These calculated values have been blurred a little, so none is exact

According to approximate r2SCAN, interstitial La diffusion in C (Fd-3m) (diamond-cubic, charge +3) (remark: In r2SCAN, with 2 unpaired electrons, a form that isn't compact lies up to 1.6 eV below the one that the barrier counts from) has a migration barrier (in all three dimensions) of 2.86 eV.

At the approximate r2SCAN level, Na on Mg moving with a neighbouring V_Mg [-3] in MgO (rock-salt) (remark: The guest and the vacancy have formal charges of one sign, so they may repel, and be kept together only by the definition) shows an activation energy for migration (in all three dimensions) of 1.13 eV.

At the approximate r2SCAN level, Co_int(+3) in YF3 (Pnma) (orthorhombic) (remark: At the highest saddle the closed shell isn't the lowest electronic state; If the spin changes on the way, to 4 unpaired electrons, the barrier in r2SCAN could be as low as 2.11 eV; If the spin changes on the way, to 4 unpaired electrons, the barrier in HSE06 could be as low as 1.87 eV; If the spin changes on the way, to 2 unpaired electrons, the barrier in r2SCAN in the smaller cell could be as low as 2.62 eV) shows a hopping barrier for long-range diffusion (along [0 1 0]) of 3 eV.

At the approximate r2SCAN level, Cl substituting Se and migrating via a Se vacancy in the +1 charge state in ZnSe (zinc-blende) shows a migration barrier (in all three dimensions) of 2.23 eV.

According to approximate HSE06, migration of interstitial molybdenum in ZrSiO4 (I41/amd) (zircon-type, charge +6) has a long-range migration barrier (along [0 0 1]) of 1.61 eV.

According to approximate HSE06, Al interstitial in the +3 charge state in InP (zinc-blende) has an activation energy for migration (in all three dimensions) of 1.4 eV.

At the approximate HSE06 level, Cl_int carrying total charge +1 in GeO2 (P3121) (α-quartz) shows an energy barrier for diffusion (excluding formation) (along [0 0 1]) of 0.63 eV.

At the approximate r2SCAN level, N_O with a neighbouring V_O in the +1 charge state in La2O3 (hexagonal) shows a long-range migration barrier (within the (0 0 1) plane) of 0.65 eV.

At the approximate r2SCAN level, interstitially diffusing Pt, q = 0 in bulk 2H-WSe2 shows a migration barrier (within the (0 0 1) plane) of 1.02 eV.

According to approximate HSE06, H_i(+1) in Sc2O3 (bixbyite) has an activation energy for migration (in all three dimensions) of 0.79 eV.

According to approximate r2SCAN, Zr_int with charge +4 in YOF (R-3m) (rhombohedral) (remark: In r2SCAN the search met a form with two or more host atoms on other elements' sites, 3.4 eV under the path's top; The lowest form's or the saddle's largest moves, in the smaller cell and then in HSE06, add up to over 0.8 Å, so HSE06's value is less sure) has a kinetic barrier to long-range diffusion (within the (0 0 1) plane) of 3.73 eV.

At the approximate r2SCAN level, Cr_Ta with a neighbouring V_Ta in Ta (bcc) shows a migration barrier (in all three dimensions) of 1.17 eV.

According to approximate r2SCAN, the -3 state of substitutional Ga on the Al sublattice diffusing with a Al vacancy in AlAs (zinc-blende) has a diffusion barrier (in all three dimensions) of 2.28 eV.

At the approximate r2SCAN level, interstitial Sn atoms in the +2 charge state in CdTe (F-43m) (zinc-blende) shows a long-range migration barrier (in all three dimensions) of 1.03 eV.

At the approximate HSE06 level, Li interstitial in charge state +1 in WS2 (P63/mmc) (bulk 2H) shows a migration barrier (within the (0 0 1) plane) of 0.95 eV.

At the approximate r2SCAN level, N substituting S and migrating via a S vacancy carrying total charge +1 in MoS2 (bulk 2H) (remark: In r2SCAN, at the highest saddle, a mostly empty level lies below the host's valence edge, so the defect may not quite hold this charge there) shows a kinetic barrier to long-range diffusion (within the (0 0 1) plane) of 3.61 eV.